Wherever a method is named below, the value is a machine-learned estimate of what it would give, not a calculation or measurement. Some random noise has been added.

In estimated HSE06, the binding energy of the added interstitial associated with one Ti atom in an interstitial position added to a monovacancy with two As substituted in its first shell in silicon (remark: all defects neutral) is about 2.4 eV.
Method: estimated r2SCAN; property: bulk-to-interface segregation energy; structure: In at a site normally held by Si at the junction of Y3Ge5 and Si(111) (remark: an idealized interface); value: about -1.12 eV.
In the case of the nearest-neighbour pair of substitutional As on the In site and an extra Mo atom between lattice sites in zinc-blende InP, the pair stabilization energy (energy saved by combining two neutral defects into a neutral complex) from estimated HSE06 is 1.58 eV.
[estimated HSE06] The binding energy (separated minus paired, all defects neutral) for a defect pair in Ge (Fd-3m) with one N atom in an interstitial position next to substitutional Si is about 1.1 eV.
Based on estimated HSE06, the binding energy for As substituting for O and one C atom in place of a host O atom side by side in MgO (remark: all defects neutral) is estimated at 1.59 eV.
The predicted pair binding energy for one Bi atom in place of a host Si atom with the vanadium interstitial as its nearest neighbour in SiGe (F-43m) (remark: all defects neutral), using estimated HSE06, is 0.2 eV.
The value we adopt for the estimated HSE06 incremental interstitial binding energy of the Pd interstitial held at a complex of one vacancy and four P on adjoining lattice sites in Ge (Fd-3m) (remark: all defects neutral) is 3.4 eV.
The entry for the V_Si defect and the Na_Ge substitutional defect in adjacent positions in the SiGe (F-43m) lattice records the estimated HSE06 defect binding energy (pair and separate parts all uncharged, positive means bound) as about 2.6 eV.
If estimated HSE06 is used for Cl at a site normally held by P and Mo occupying one Ga site on neighbouring sites in zinc-blende GaP, the resulting neutral binding energy (referenced to the two isolated neutral defects, positive if pairing is favoured) is 0.2 eV.
Evaluating the interstitial trapping energy for the B_i defect trapped by a vacancy decorated with two N on adjacent substitutional sites in Si (Fd-3m) (remark: all defects neutral) with estimated HSE06 gives 3.1 eV.
Note that the estimated r2SCAN work of separation for the Na(110)/N-ended TaN(0001) (tungsten carbide structure) boundary decorated with a sheet density of 1.0e15 B atoms per cm² (remark: not checked against measurements) is 1.15 J/m².
In the estimated HSE06 description of an interstitial Na atom and Te occupying one C site on neighbouring sites in 4H-SiC, the pair binding strength (energy by which the neutral pair lies below its separate neutral constituents) is 0.1 eV.
With the estimated r2SCAN+rVV10 functional, the work of adhesion (energy per area to part the interface into relaxed surfaces, leaving the impurity where the energy is lower) for Au(111) on PdSi(111) (MnP structure) with a sheet density of 7.5e14 F atoms per cm² between them (remark: this method has passed no lab check, and failed one on pairs that react) works out to about 0.57 J/m².
System: the Co_i defect trapped at a vacant O site in hafnon, HfSiO4; functional: estimated HSE06; binding energy (energy released when two neutral defects form a neutral pair): 3.75 eV.
Result for a vacancy left by a missing As atom adjacent to substitutional Cr on the B site in BAs (F-43m), estimated HSE06 level, neutral-pair binding energy (positive when the pair is more stable than its separate neutral parts): about 3.25 eV.
Applied to the V/Si(110) interface with a single W interstitial (remark: an idealized interface), estimated r2SCAN gives the interface segregation energy (lowest-energy interface site minus semiconductor bulk site) as -3.37 eV.
Note on one N atom in an interstitial position and the Sn_Zn substitutional defect in adjacent positions in the wurtzite ZnO lattice: pair binding strength (energy by which the neutral pair lies below its separate neutral constituents) with estimated HSE06 is 2.5 eV.
In estimated HSE06, the neutral-interstitial binding energy associated with the BeV cluster in Si (Fd-3m) after capturing interstitial Ti is 3.4 eV.
